ML-r2SCAN+rVV10 with HSE06 band edges gives Ti on S's site in YPSe3S (P-1) (remark: further charges may be stable) an acceptor ionization energy (0/-) of 1.6 eV.
ML-r2SCAN+rVV10 gives RuAl(110) [Pm-3m] on a Ba3V2O8(01-12) [R-3m] substrate (remark: this method failed a lab check) a work per unit area to separate the interface into two free surfaces of 0.9 J m-2.
ML-HSE06 gives calcium ferrite (CaFe2O4) (Pmna) a high-frequency dielectric constant of 4.9.
ML-r²SCAN predicts that the (0001) surface of Y2ScMg6 (P6/mmm) has a work function Φ of 3.2 eV.
ML-r2SCAN+rVV10 gives amorphous Ta39Sc33Al28 oxide (remark: a learned potential made the glass) a formation energy E_f of -3.3 eV per atom.
ML-r²SCAN gives the neutral point defect V(N) in La4TaAl2N6 (R-3) (in the nitrogen-rich limit) an energy of formation of 3.5 eV.
ML-r2SCAN with HSE06 band edges gives Zr3Si2 on CdSe(0001) (remark: this method failed a lab check) an n-type Schottky barrier of -0.5 eV.
ML-r2SCAN+rVV10 predicts that W(110) on B-ended Ta2B(001) (CuAl2 structure) (remark: this method failed a lab check) has a reversible work per unit area to separate the interface into two free surfaces of 5.7 J m-2.
ML-r²SCAN gives the (100) surface of La3AuRe5 (Imma) a specific surface energy of 1.7 J m-2.
ML-r²SCAN gives the (111) surface of YMgPO2N2 (Pnma) a specific surface energy of 1.5 J m-2.
ML-r²SCAN predicts that Ba3SeS2 (Immm) has a predicted bandgap of 2.5 eV.
ML-r²SCAN gives Ag2YZn9 (R-3m) a ħω_p of 4.3 eV.
ML-r²SCAN predicts that amorphous Sb68La17Mg15 oxynitride with 34% N (remark: a learned potential made the glass) has a predicted band gap including tail states of 2.2 eV.
ML-r²SCAN predicts that Ca2Zn2O2TeS (P2_1/m) has a high-frequency dielectric constant of 5.1.
ML-r²SCAN gives CaB2C16 (C2/m) a ħω_p of 2.9 eV.
ML-r²SCAN predicts that Sr2Hg9Au3Br18Cl6 (P21) (remark: without LO-TO splitting) has a top zone-centre optical mode of 309 1/cm.
ML-PBEsol gives SmPd3B2 (P6/mmm) a modulus of rigidity of 72 GPa.
ML-HSE06+SOC gives AlGaN (Al fraction 0.125)/CdZnO (Cd fraction 0.0625), pseudomorphic on GaN(10−10) (remark: this method failed a lab check) a conduction band offset ΔEc (positive if lower in Al0.125Ga0.875N) of -0.6 eV.
ML-r2SCAN+rVV10 predicts that Rb2MgBr4 (I4/mmm) has a modulus of rigidity of 9 GPa.
an ML model of a learned potential gives amorphous Ge46Ga17Te29Se8 a specific mass of 5.1 g/cm^3.
ML-HSE06 gives the point defect Ni(Sr) in strontium metasilicate (SrSiO3) (Pm-3m) (remark: further charges may be stable) a donor level (+/0) above Ev of 0.2 eV.
ML-r²SCAN gives YbSe2 (Pa-3) an effective mass of electrons of 8 m0.
ML-r2SCAN+rVV10 with HSE06 band edges gives Rh(111)/1L GaSe (remark: this method failed a lab check) an n-type Schottky barrier of 1.1 eV.
ML-HSEsol gives ZrNbRu2 (P4/mmm) a predicted bandgap of 0.0 eV.
ML-r2SCAN+rVV10 gives Ir3Ge7(110) [Im-3m] on a La2Si2O7(001) [P2_1/c] substrate (remark: this method failed a lab check) a work per unit area to separate the interface into two free surfaces of 1.0 J m-2.
ML-r2SCAN+rVV10 with HSE06 band edges predicts that the point defect V(Sm) in LiSmS2 (C2/m) (at the allowed chemical potentials that minimize its formation energy) (remark: further charges may be stable) has a defect formation energy E^f for a mid-gap Fermi level of 2.2 eV.
ML-r2SCAN+U predicts that Sc3HfO6 (Ia-3) has a predicted bandgap of 0.0 eV.
ML-r²SCAN gives a dilute Al solute in Ir (Fm-3m) a solution enthalpy referenced to the pure solute element of -1.7 eV.
ML-HSE06 predicts that the point defect N(B) in MnB31N32 (P-43m) (remark: further charges may be stable) has a donor level (+/0) above Ev of 1.1 eV.
ML-r²SCAN gives amorphous Co60B24Fe11Ta5 (remark: a learned potential made the glass) a gravimetric density of 8.9 g/cm^3.
ML-r²SCAN predicts that crystalline NbC on HfSiO4 (remark: a learned potential made the glass) has a work of separation with slabs frozen at the interface geometry of 1.1 J m-2.
ML-r²SCAN predicts that SiTePdO6 (R3) has a mh of 7 m0.